Learned estimates of DFT results for possibly hypothetical materials.

When melt-quenched amorphous As₀.₅Se₀.₃S₀.₂ is calculated with an ML model of a learned potential, the density is 3.87 g/cm^3.
When melt-quenched amorphous SiScTiOxNy (Si:Sc:Ti = 46:40:14, O:N = 79:21) is calculated with an ML model of a learned potential, the density is 3.20 g/cm^3.
When amorphous Si49Sr22Al20La9 oxynitride with 21% N is calculated with an ML model of a learned potential, the density is 3.52 g/cm^3.
We ran an ML model of a learned potential on melt-quenched amorphous Al₀.₄₈Sr₀.₃₅La₀.₁Si₀.₀₇O₁.₃₆ and found that its density is 3.83 g/cm^3.
We ran an ML model of a learned potential on melt-quenched amorphous As₀.₃₁Sb₀.₁₂Se₀.₅₇ and found that its density is 4.51 g/cm^3.
When amorphous Al38Si34Mg17Ta11 oxide is calculated with an ML model of a learned potential, the density is 3.31 g/cm^3.
We ran an ML model of a learned potential on amorphous Sb42Sr35Ta23 oxynitride with 34% N and found that its density is 5.49 g/cm^3.
We ran an ML model of a learned potential on amorphous As61Y27Sr12 oxynitride with 32% N and found that its density is 4.56 g/cm^3.